Neural-network predictions for possibly hypothetical materials (not first-principles results):

* Mg$_{4}$Pd$_{2}$PtAu (R-3m, No. 166): ML-r²SCAN Drude plasma energy ħΩ_p 7.19 eV
* TaMoN on a BP(001) substrate: ML-r2SCAN with HSE06 band edges (remark: this method failed a lab check) electron Schottky barrier 1.15 eV
* junction between BaHf$_{0.25}$Ti$_{0.75}$O$_{3}$ and LaScO$_{3}$ on BaSnO$_{3}$(001): an ML model of a dielectric-dependent hybrid with spin–orbit coupling (remark: this method failed a lab check) band offset CBM(LaScO$_{3}$) − CBM(BaHf$_{0.25}$Ti$_{0.75}$O$_{3}$) 2.63 eV
* P63/mmc Cr2AlC(10-10) on R-3m B6P(01-12): ML-r2SCAN+rVV10 with HSE06 band edges (remark: this method failed a lab check) electron Schottky barrier 1.22 eV
* amorphous Ti80Si11Mo9 oxide: ML-r2SCAN+rVV10 (remark: a learned potential made the glass) Young's modulus E 103 GPa
* Ca$_{2}$MnBe$_{2}$Zn$_{8}$Ag$_{2}$ (P1, No. 1): ML-r²SCAN elastic shear modulus 32.0 GPa
* Al(111) on NbC(001): ML-r2SCAN+rVV10 (remark: this method failed a lab check) work of separation 1.76 J/m2
* NbTl$_{3}$V$_{2}$F$_{12}$ (P2$_{1}$3, No. 198): ML-HSE high-frequency dielectric constant 2.81
* junction between Zn$_{0.6875}$Cd$_{0.3125}$Se and GaAs$_{0.9375}$P$_{0.0625}$ on Al$_{0.4375}$Ga$_{0.5625}$As(110): ML-HSE06 with spin–orbit coupling (remark: this method failed a lab check) band offset CBM(GaAs$_{0.9375}$P$_{0.0625}$) − CBM(Zn$_{0.6875}$Cd$_{0.3125}$Se) 0.18 eV
* KRbCaPb (C2/c, No. 15): ML-DD-r2SCANH with spin-orbit coupling predicted band gap E$_{g}$ 0.68 eV
* C4H2SN3ClF6 (P-1): ML-r2SCAN+D4 bulk modulus K 10.5 GPa
* Cu$_{2}$Ga$_{2}$S$_{3}$Se(210) surface (C2, No. 5): ML-r2SCAN+rVV10 surface energy σ 0.71 J/m2
* AcBiCd$_{2}$O$_{6}$ (R3, No. 146): ML-HSE high-frequency dielectric constant 4.49
* La$_{4}$RuZr$_{2}$ (C2/m, No. 12): ML-r²SCAN intrinsic resistivity at 300 K 148 μΩ·cm
* amorphous Fe–Cu–B (78 at.% Fe, 9 at.% Cu and 13 at.% B): ML-r²SCAN (remark: a learned potential made the glass; the modulus is about 15% above a fully relaxed glass's) Young's modulus E 152 GPa
* ordered Bi$_{2}$Te$_{1.5}$Se$_{1.5}$ (Cm, No. 8): ML-HSEsol high-frequency dielectric constant 20.0